Learned estimates of DFT results for real and hypothetical materials (not simulated directly):

Ti2Se(100) on top of SrTiO3(110)
functional: ML-r²SCAN+rVV10
remark: this method failed a lab check
work per unit area to separate the interface into two free surfaces: 2.19 J/m²

bilayer Ag2WS4
functional: ML-r²SCAN+rVV10
remark: this method failed a lab check
energy per unit area required to separate the layers: 0.232 J/m²

Ge2OsH4 in Cmcm, (310) surface
functional: ML-r²SCAN+rVV10
surface energy σ: 0.54 J/m²

Pd3Sc in Pm-3m, No. 221, (211)-oriented surface
functional: ML-DFT-r2SCAN
E_vac − E_F: 4.20 eV

AgCu2PS4(010)/AlSb(100) interface
functional: ML-r²SCAN+rVV10 with HSE06 band edges
valence band step from AlSb to AgCu2PS4: -1.01 eV

Ta4AuC3 in P63/mmc
functional: ML-DFT-r2SCAN
estimated bandgap: 0.00 eV

ordered MgBeTe1.5Se0.5 in P-4m2, No. 115
functional: ML-DFT-HSE06
estimated bandgap: 2.82 eV

In0.25Al0.75N/Al0.25Ga0.75N on Al0.5Ga0.5N(10−10)
functional: ML-HSE06 with spin–orbit coupling
remark: this method failed a lab check
conduction band step from In0.25Al0.75N to Al0.25Ga0.75N: 0.27 eV

amorphous Sr38Si34Al19Y9 oxide
functional: ML-DFT-r2SCAN
remark: a learned potential made the glass
estimated band gap E_g including band-tail states: 4.25 eV

Mn2MoV6 in C2/m, No. 12
functional: ML-DFT-r2SCAN
incompressibility: 155 GPa

amorphous As17Ge10Se41S32
functional: ML-r²SCAN+D3
remark: a learned potential made the glass
energy of formation (E_form): -0.07 eV atom⁻¹

F-43m ZnSe(110) on P42/mnm SnO2(101), fit 4
functional: ML-r²SCAN+rVV10
remark: this method failed a lab check
work per unit area to separate the interface into two free surfaces: 0.73 J/m²

Cr3CoAs4 in P2/m
functional: ML-DFT-r2SCAN
estimated bandgap: 0.00 eV

LaCo5 on H-terminated diamond(001)
functional: ML-r²SCAN with HSE06 band edges
remark: this method failed a lab check
Schottky barrier height for electrons: 3.55 eV

amorphous Ta49La28As23 oxynitride with 40% N
functional: ML-DFT-r2SCAN
remark: a learned potential made the glass
energy of formation (E_form): -2.19 eV atom⁻¹

I41/a SrWO4(101) on P42/mnm TiO2(101), fit 2
functional: ML-r²SCAN+rVV10 with HSE06 band edges
valence band step from TiO2 to SrWO4: -1.18 eV

non-crystalline Ta–Ti–Si–O (14 at.% Ta, 13.6 at.% Ti, 3.4 at.% Si and 69 at.% O)
functional: ML-r²SCAN+rVV10
remark: a learned potential made the glass
E: 95 GPa

N12P6Pb4S in I-43m, No. 217
functional: ML-DFT-HSE06
estimated bandgap: 3.67 eV

Ir5PdY6 in Immm, No. 71, (031)-oriented surface
functional: ML-RPBE
RPBE E_ad(CH3): 0.36 eV

Ni8AsNb7O24 in F-43m
functional: ML-DFT-r2SCAN
average linear thermal expansivity at T = 300 K: 6.4 ppm/°C

Cr3Ge/c-BN(001) contact
functional: ML-DFT-r2SCAN
interfacial energy: 4.40 J/m²

LuCuSe2 in P3m1, (0001) surface
functional: ML-r²SCAN+rVV10
surface energy σ: 0.52 J/m²

LuAsO3 in Pnma, (001) surface
functional: ML-DFT-r2SCAN
E_vac − E_VBM: 5.61 eV

BrCu3HfTe3 in R3m, No. 160, temperature: 300
functional: ML-r²SCAN+rVV10
mean κ_lat at 300 K with no phonon–isotope scattering (r2SCAN phonon BTE): 1.75 W m⁻¹ K⁻¹